Approximate values: calculated results with some random noise added.

Evaluating the interfacial segregation energy relative to bulk Si0.75Ge0.25 for Sn in place of Ge or Si at the interface of Si on Si0.75Ge0.25(001) (0.41×10¹⁴ per cm²) (remark: the alloy is an ordered stand-in) with approximate DFT (r2SCAN) gives about -0.1 eV.
For the ΔE_seg (bulk Si → interface) for substitutional C on Ge or Si sites at the Si0.5Ge0.5/Si(110) interface (incorporated dose: 1.19x10^14 at/cm2) (remark: the alloy is an ordered stand-in), the approximate DFT (r2SCAN) value is -0.07 eV.
Density functional theory with approximate DFT (r2SCAN) puts the ΔE_seg (bulk Ge → interface) for interstitial Na at the Ge/Si(001) interface (incorporated dose: 0.84x10^14 at/cm2) at about 0.0 eV.
Approximate DFT (r2SCAN) predicts the interfacial segregation energy relative to bulk Si0.25Ge0.75 for interstitial Cu at the Ge/Si0.25Ge0.75(001) interface (incorporated dose: 0.79x10^14 at/cm2) (remark: another sort of site lies lower; the alloy is an ordered stand-in) to be about 0.0 eV.
What does approximate hybrid DFT (HSE06) give for the ΔE_seg (bulk Si → interface) of Zn in place of Ge or Si at the interface of Si on Si0.75Ge0.25(001) (1.66×10¹⁴ per cm²) (remark: the alloy is an ordered stand-in)? about -0.27 eV.
Going by approximate hybrid DFT (HSE06), the interfacial segregation energy relative to bulk In0.5Ga0.5P for Mn in place of Al, Ga or In at the interface of In0.5Al0.5P on In0.5Ga0.5P(001) (1.55×10¹⁴ per cm²) should be about -0.01 eV.
Evaluating the ΔE_seg (bulk Si → interface) for substitutional Mg on Ge or Si sites at the Ge/Si(001) interface (incorporated dose: 0.84x10^14 at/cm2) with approximate DFT (r2SCAN) gives about -1.0 eV.
Within the approximate hybrid DFT (HSE06) approximation, the ΔE_seg (bulk Si → interface) for an interstitial F atom at the Si0.5Ge0.5-on-Si(111) interface (incorporated dose: 1.95x10^14 at/cm2) (remark: the alloy is an ordered stand-in) takes the value -0.09 eV.
Density functional theory with approximate hybrid DFT (HSE06) puts the interfacial segregation energy relative to bulk In0.5Al0.5As for substitutional Bi on the As site at the In0.5Al0.5As/In0.5Ga0.5As(001) interface (incorporated dose: 1.44x10^14 at/cm2) at -0.2 eV.
Evaluating the interfacial segregation energy relative to bulk GaAs for Zn in place of Ga or In at the interface of In0.25Ga0.75As on GaAs(001) (1.56×10¹⁴ per cm²) with approximate DFT (r2SCAN) gives about -0.13 eV.
For substitutional Sb on Ge or Si sites at the Si0.5Ge0.5/Si(001) interface (incorporated dose: 1.69x10^14 at/cm2) (remark: the alloy is an ordered stand-in), approximate DFT (r2SCAN) gives the interfacial segregation energy relative to bulk Si0.5Ge0.5 as 0.01 eV.
As for C in place of Ge or Si at the interface of Ge on Si(110) (1.59×10¹⁴ per cm²), the ΔE_seg (bulk Ge → interface) with approximate hybrid DFT (HSE06) comes out at about -0.20 eV.
The approximate DFT (r2SCAN) number for the interfacial segregation energy relative to bulk In0.5Al0.5As of Te_As or Te_P at the In0.5Al0.5As/InP(001) interface (incorporated dose: 1.43x10^14 at/cm2) is -0.03 eV.
